Estimates from a network trained on simulations for known or invented materials (not calculations):

* NaF(100) [Fm-3m]/InAs(110) [F-43m] heterostructure, lattice match 2: ML-r2SCAN+rVV10 with HSE06 band edges valence offset (film less substrate) -4.70 eV
* Rb4SiHg6Te10 (P3121): ML-r2SCAN and r2SCAN+rVV10 static dielectric constant 15.3
* MoV$_{14}$Ta (Cmmm): ML-r²SCAN predicted band gap 0.00 eV
* Fr2Ag2ThTe4 (Pm): ML-r2SCAN+rVV10 mean electron effective mass 0.70 electron masses
* Nd$_3$HoBIrRh$_3$ (P4mm): ML-r²SCAN bulk modulus 103 GPa
* Ni$_{12}$Ti$_3$Sc (P4/mmm): ML-r²SCAN predicted band gap 0.00 eV
* CrB–Ga$_2$AsSb(110) interface: ML-r²SCAN interface energy 1.91 J/m²
* Al$_3$Ag$_4$Y$_2$ (Fmmm), (133) facet: ML-r²SCAN work function 3.94 eV